Machine-learning estimates, not calculations

When tetragonal Hf2Si(001) covered by tetragonal FeNi(001) is calculated with estimated r²SCAN+rVV10, the ideal work of separation is 3.6 J m-2.
We ran estimated r²SCAN+rVV10 on orthorhombic LiC(101) covered by tetragonal RuO2(110) (remark: this method failed a lab check: work of separation) and found that its ideal work of separation is 1.4 J m-2.
When the W(110)/Ta2Si(112) interface is calculated with estimated r²SCAN+rVV10 (remark: this method has passed no lab check, and failed one on pairs that react), the ideal work of separation is 4.8 J m-2.
We ran estimated r²SCAN+rVV10 on the CuPd(110)/OsO2(110) interface (remark: this method has passed no lab check, and failed one on pairs that react) and found that its ideal work of separation is 1.9 J m-2.
We ran estimated r²SCAN+rVV10 on cubic Mo3Al2C(100) covered by tetragonal TiAlN2(001) [rock salt (100)] and found that its ideal work of separation is 3.6 J m-2.
We ran estimated r²SCAN+rVV10 on tetragonal SnO2(101) covered by orthorhombic Co2Si(001) (remark: this method failed a lab check: work of separation) and found that its ideal work of separation is 2.3 J m-2.
When Fm-3m PtIn2(111) on P-62m SrP(10-10) is calculated with estimated r²SCAN+rVV10 (remark: this method failed a lab check: work of separation), the ideal work of separation is 1.4 J m-2.
We ran estimated r²SCAN+rVV10 on cubic ZnGa2O4(110) covered by tetragonal SrS2(112) and found that its ideal work of separation is 1.2 J m-2.
We ran estimated r²SCAN+rVV10 on orthorhombic ZrGe2(021) covered by cubic DyH2(110) and found that its ideal work of separation is 1.5 J m-2.
We ran estimated r²SCAN+rVV10 on Fm-3m CaSe(100) on Fm-3m SnF3(100) and found that its ideal work of separation is 0.6 J m-2.
When I-43d Y2C3(100) on Fm-3m Rh2P(100) is calculated with estimated r²SCAN+rVV10, the ideal work of separation is 3.6 J m-2.
We ran estimated r²SCAN+rVV10 on Fm-3m KH(110) on P21/c Ca3WO6(001) and found that its ideal work of separation is 0.8 J m-2.
We ran estimated r²SCAN+rVV10 on orthorhombic SrZnO2(001) covered by cubic K(110) (remark: this method failed a lab check: work of separation) and found that its ideal work of separation is 0.7 J m-2.
When rhombohedral LiRhO2(10-14) covered by orthorhombic Cu2GeTe3(010) is calculated with estimated r²SCAN+rVV10 (remark: this method failed a lab check: work of separation), the ideal work of separation is 0.7 J m-2.
When monoclinic GdTaO4(001) covered by monoclinic AlGa3N4(010) [wurtzite (11-20)] is calculated with estimated r²SCAN+rVV10, the ideal work of separation is 2.5 J m-2.
We ran estimated r²SCAN+rVV10 on tetragonal Zr2Ni(101) covered by tetragonal WB(112) and found that its ideal work of separation is 4.3 J m-2.
When the Pd(111)/NaCl(001) interface is calculated with estimated r²SCAN+rVV10 (remark: this method failed a lab check: a work of adhesion's change between two substrates), the ideal work of separation is 0.6 J m-2.
When tetragonal CrO2(110) covered by cubic CoAl(110) is calculated with estimated r²SCAN+rVV10, the ideal work of separation is 2.5 J m-2.
We ran estimated r²SCAN+rVV10 on rhombohedral RbLaO2(10-14) covered by hexagonal V2GaC(0001) (remark: this method failed a lab check: work of separation) and found that its ideal work of separation is 0.8 J m-2.
We ran estimated r²SCAN+rVV10 on tetragonal CaO2(001) covered by rhombohedral MgCN2(01-12) and found that its ideal work of separation is 0.7 J m-2.
When P-3m1 Ge2Sb2Te5(0001) on P63/mmc Li3P(10-10) is calculated with estimated r²SCAN+rVV10, the ideal work of separation is 0.4 J m-2.
When hexagonal Zr2InN(10-10) covered by orthorhombic TiSi(110) is calculated with estimated r²SCAN+rVV10, the ideal work of separation is 1.7 J m-2.
We ran estimated r²SCAN+rVV10 on cubic Mo3Ge(100) covered by orthorhombic YGe3(010) and found that its ideal work of separation is 3.6 J m-2.
When Pa-3 PdSb2(100) on Pm-3m Ti3InN(100) is calculated with estimated r²SCAN+rVV10, the ideal work of separation is 2.1 J m-2.